Surrogate-model predictions

compound  method  remark  W_sep [J/m2]
film of P6₃/mmc Ru(0001) on P3̄1m Ta₂N(112̄1̄)  surrogate r2SCAN+rVV10  -  5.02
film of P4/mbm Hf₃Si₂(110) on I4₁md NbAs(001)  surrogate r2SCAN+rVV10  -  4.72
film of Fd3̄m YRh₂(111) on I4/mmm Ba₄As₂O(101)  surrogate r2SCAN+rVV10  this method failed a lab check: work of separation  1.72
film of P6̄m2 TaN(112̄0) on Fd3̄m YNi₂(111)  surrogate r2SCAN+rVV10  -  3.67
film of P6/mmm YGa₂(0001) on Pm3̄m TiRu(110)  surrogate r2SCAN+rVV10  -  3.3
film of Pm3̄m HfRu(110) on Pm3̄n Nb₃Pt(110)  surrogate r2SCAN+rVV10  -  4.41
NiAl(110) on Bi2O3(010) (bismite structure)  surrogate r2SCAN+rVV10  this method failed a lab check: a work of adhesion's change between two substrates  0.87
film of Pm3̄m NdZn(100) on P4̄m2 AlGaAs₂(100) [zincblende (110)]  surrogate r2SCAN+rVV10  this method failed a lab check: work of separation  1.97
film of Pm3̄m TmAu(111) on P6₃/mmc Li₃As(101̄0)  surrogate r2SCAN+rVV10  this method failed a lab check: work of separation  1.34
F-43m YPtSb(110) on R-3m RbLaS2(10-14)  surrogate r2SCAN+rVV10  -  0.79
Sr(111)/NbO(110) (niobium monoxide structure) interface  surrogate r2SCAN+rVV10  this method has passed no lab check, and failed one on pairs that react  1.88
film of P6₃/mmc AlTi₄N₃(0001) on P2₁/c TaON(100)  surrogate r2SCAN+rVV10  this method failed a lab check: work of separation  3.79
Fd-3m MgCu2(100) on Pm-3n Nb3Ge(110)  surrogate r2SCAN+rVV10  -  3.55
film of Fd3̄m ZrMo₂(110) on R3m NiS(112̄0)  surrogate r2SCAN+rVV10  -  3.84
film of Fm3̄m LaMg₃(110) on P6̄m2 WN(0001)  surrogate r2SCAN+rVV10  -  4.48
film of Pm3̄m HfIr₃(111) on Fd3̄m LaRh₂(111)  surrogate r2SCAN+rVV10  -  3.95
Al(001) on Nb2O5(110) (B-type pentoxide structure)  surrogate r2SCAN+rVV10  this method failed a lab check: a work of adhesion's change between two substrates  1.26
Pt3Sn(111) on BeO(10−10) (wurtzite structure)  surrogate r2SCAN+rVV10  this method failed a lab check: a work of adhesion's change between two substrates  0.56
film of I4/mcm CuAl₂(101) on Fm3̄m Na₂S(111)  surrogate r2SCAN+rVV10  this method failed a lab check: work of separation  0.52
film of P6/mmm ScB₂(112̄0) on Fm3̄m HfB₁₂(100)  surrogate r2SCAN+rVV10  -  4.68
film of R3̄ La₄Ti₃O₁₂(0001) on P3̄m1 Tm₂O₂S(0001)  surrogate r2SCAN+rVV10  -  1.1
film of I4̄2d CuAlS₂(110) on F4̄3m HoNiSb(110)  surrogate r2SCAN+rVV10  -  1.2
Pm-3m HfIr3(111) on R32 Ni3S2(01-12)  surrogate r2SCAN+rVV10  -  3.37
film of Pm3̄m TbZn(110) on R3̄m RbHoO₂(0001)  surrogate r2SCAN+rVV10  this method failed a lab check: work of separation  0.32
film of P6₃/mmc Pt₂Si₃(101̄0) on I4/mmm La₂BiO₂(101)  surrogate r2SCAN+rVV10  -  1.73
P42/n Zr3Si(100) on Fm-3m SrO(100)  surrogate r2SCAN+rVV10  this method failed a lab check: work of separation  1.48
film of Pm3̄m ScRh₃(111) on Pnna SnWO₄(010)  surrogate r2SCAN+rVV10  this method failed a lab check: work of separation  1.74
P213 CoSi(100) on Pca21 CoAsS(100)  surrogate r2SCAN+rVV10  this method failed a lab check: work of separation  1.73